| formula | symmetry | theory | elastic constant (C12) [GPa] |
|---|---|---|---|
| Co2P3O10 | C2/c, no. 15 | ML-r2SCAN+U | 39 |
| CaNiGe | P4/nmm, no. 129 | ML-DFT (r2SCAN) | 26 |
| Mg14ZnAsO16 | P4/mmm, no. 123 | ML-r2SCAN+U | 98 |
| alpha-Ca3Al2N4 | - | ML-DFT (r2SCAN) | 73 |
| LaCl3 | Cmcm, no. 63 | ML-r2SCAN+rVV10 | 18 |
| Ca5ZnIr2O11 | Pnma, no. 62 | ML-DFT (r2SCAN) | 95 |
| Pt5SiSb | P4/mmm, no. 123 | ML-DFT (r2SCAN) | 212 |
| Rb2CuF4 | I4/mmm | ML-DFT (r2SCAN) | 27 |
| Sr2Cr2WCl2O10 | Cmcm, no. 63 | ML-DFT (r2SCAN) | 27 |
| K3Al2P3 | P2_1/m, no. 11 | ML-r2SCAN+rVV10 | 19 |
| ordered AgInTe1.5S0.5 | C2, no. 5 | ML-r2SCAN+rVV10 and r2SCAN | 40 |
| Sc4NPS2 | P2/m, no. 10 | ML-DFT (r2SCAN) | 62 |
| Sc4SiAsSe2 | P2/m, no. 10 | ML-DFT (r2SCAN) | 43 |
| V2Sb4S13 | P-1 | ML-r2SCAN+rVV10 | 14 |
| Zr2Pd4GaSn | R-3m, no. 166 | ML-DFT (r2SCAN) | 139 |
| Cr2Ni9Ga | P4/mmm, no. 123 | ML-DFT (r2SCAN) | 161 |